The numbers that follow are not calculations or measurements: all are machine-learned estimates of what the specified method would give. Some random noise has been added.

The ML-predicted HSE06 neutral-pair binding energy for CdTe containing a single La atom replacing Cd and Fe at an interstitial site as nearest neighbours is 1.2 eV.
The ML-predicted HSE06 functional places the neutral-pair binding energy (positive when the pair is more stable than its separate neutral parts) for a defect pair in ZnO with one Sb atom in place of a host O atom next to the F_O substitutional defect at about 1.4 eV.
The ML-predicted HSE06 prediction for the complex binding energy (sum of the two neutral formation energies minus that of the neutral pair) of a vacant Se site as a nearest neighbour of one Na atom in place of a host Zn atom in zinc-blende ZnSe is 3.42 eV.
Note that the ML-predicted HSE06 complex binding energy (sum of the two neutral formation energies minus that of the neutral pair) for Re occupying one Hf site and the Li_Hf substitutional defect side by side in Hf0.5Zr0.5O2 in hafnia's polar orthorhombic form, with Hf and Zr in alternate (001) planes is 2.8 eV.
System: a defect pair in zircon, ZrSiO4 with Mn at an interstitial site next to Ga on the Si sublattice; functional: ML-predicted HSE06; pair stabilization energy (energy saved by combining two neutral defects into a neutral complex): 5.71 eV.
If you need the pair binding energy (energy of the isolated neutral defects minus that of the neutral pair) for the nearest-neighbour pair of substitutional Zr on the Ga site and Au occupying one Ga site in zinc-blende GaAs, ML-predicted HSE06 gives 1.7 eV.
Property: pair binding strength (energy by which the neutral pair lies below its separate neutral constituents); system: the nearest-neighbour configuration of Cl occupying one O site and the Ge monovacancy in GeO2 (P42/mnm); ML-predicted HSE06 value: 6.06 eV.
The ML-predicted HSE06 pair binding strength (energy by which the neutral pair lies below its separate neutral constituents) for a single S atom replacing O and an interstitial Fe atom side by side in hafnon, HfSiO4 is about 0.6 eV.
For the nearest-neighbour pair of the Cu interstitial and the Ru interstitial in Al2O3 (C2/m), the defect binding energy (pair and separate parts all uncharged, positive means bound) expected from ML-predicted HSE06 is 0.73 eV.
We report the ML-predicted HSE06 binding energy (cost of moving the two defects far apart, all species neutral) for Sn on the Hf sublattice and C substituting for Hf on neighbouring sites in monoclinic HfO2 as 0.7 eV.
ML-predicted HSE06 puts the binding energy (cost of moving the two defects far apart, all species neutral) for one Y atom in place of a host B atom paired with an interstitial H atom at nearest-neighbour distance in cubic BN at 1.5 eV.
The association energy (energy released on pairing, with all species neutral) obtained with ML-predicted HSE06 for the nearest-neighbour pair of Be occupying one C site and an extra N atom between lattice sites in C is 4.98 eV.
Density functional theory with ML-predicted HSE06 puts the pair binding energy for orthorhombic Si2N2O containing a vacancy on the Si sublattice and the F-on-O substitution as nearest neighbours (remark: all defects neutral) at 6.4 eV.
With the ML-predicted HSE06 functional, the binding energy for Ag substituting for Ca and N on the F sublattice on neighbouring sites in CaF2 (remark: all defects neutral) works out to 1.8 eV.
